# Estimates from a network trained on simulations for materials that may not exist

[ML-r2SCAN] La5Cu2Ge5 (C2/m): estimated electronic band gap = 0.00 eV
[ML-r2SCAN] Y4GeS3 (Pm-3m) (remark: without LO-TO splitting): maximum zone-center phonon frequency (no LO-TO splitting) = 268 cm^-1
[ML-r2SCAN] La8Ti6TeO24 (P1): G-modulus = 60 GPa
[ML-r2SCAN+rVV10] Sc7In7As2P12 (P-1), temperature: 300: directionally averaged lattice thermal conductivity κl at room temperature for a monoisotopic composition (Peierls–Boltzmann equation, r2SCAN) = 3.3 W m⁻¹ K⁻¹
[ML-r2SCAN] crystalline Ir3Sc on amorphous ZrO2 (remark: a learned potential made the glass; this method failed a lab check): Φm,eff = 4.30 eV
[ML-r2SCAN+rVV10 with HSE06 band edges] P4/nmm HfSiS(001) on R-3m CuInO2(11-20) (remark: this method failed a lab check): electron injection barrier = 0.71 eV
[ML-r2SCAN] amorphous As27P2Zn71 (remark: a learned potential made the glass): static dielectric constant ε0 = 18.8
[ML-r2SCAN+rVV10] Ge5At6H10F4 (C2/m): electron effective mass = 0.43 m_0
[ML-r2SCAN] Sr4Zn3In5 (P-6m2): estimated electronic band gap = 0.00 eV
[ML-r2SCAN] Si3Os15Se19 (P21/m): bulk modulus B = 94 GPa
[ML-r2SCAN+rVV10 with HSE06 band edges] P4/nmm LaOCl(001) on P3121 BaZnO2(10-10): valence band lineup (LaOCl measured from BaZnO2) = -1.09 eV
[ML-r2SCAN] Sr2Bi10O17 (P1): ε_elec from r2SCAN = 4.93